At the ML-r2SCAN+rVV10 level, triclinic C6H3Cl3N2 in P-1 shows a hole effective mass mp* of 5.6 mₑ.
According to ML-r2SCAN+U, rhombohedral ordered Mg1.5Zn1.5Cr2O9 in R3c has a hole effective mass mp* of 5.5 mₑ.
At the ML-r2SCAN+U level, monoclinic BiCo2GdMg2O10 in P2_1/c shows a hole effective mass mp* of 5.3 mₑ.
At the ML-r2SCAN+rVV10 level, monoclinic magnesium indium rhodium chloride (MgIn3RhCl12) in C2 shows a hole effective mass mp* of 8.5 mₑ.